orthorhombic CaGa2O4 in Pnma, No. 62, Na_Ca | ML-r2SCAN, against HSE06's band edges | energy separation between the deepest defect level and the nearest band edge: 1.05 eV
Hg2Nb2O7 in C2/c, Sn on Hg's site | ML-r2SCAN, against HSE06's band edges | energy separation between the deepest defect level and the nearest band edge: 0.91 eV
orthorhombic GaTeI in Pbca, No. 61, Sb_Te | ML-r2SCAN+rVV10, against HSE06's band edges | energy separation between the deepest defect level and the nearest band edge: 0.85 eV
triclinic Sc4Hf3O12 in P-1, No. 2, Cu_i | ML-r2SCAN, against HSE06's band edges | energy separation between the deepest defect level and the nearest band edge: 2.50 eV
monoclinic Ba2NbN3 in C2/c, No. 15, Zn_i | ML-r2SCAN, against HSE06's band edges | energy separation between the deepest defect level and the nearest band edge: 1.10 eV
hexagonal CaZnOS in P6_3mc, No. 186, Ag_Zn | ML-r2SCAN, against HSE06's band edges | energy separation between the deepest defect level and the nearest band edge: 1.19 eV
MgTiO3 in Pnma, Y on Ti's site | ML-r2SCAN, against HSE06's band edges | energy separation between the deepest defect level and the nearest band edge: 0.78 eV
triclinic Zn6VO4(PO4)3 in P1, No. 1, Ir_P | ML-r2SCAN, against HSE06's band edges | energy separation between the deepest defect level and the nearest band edge: 2.03 eV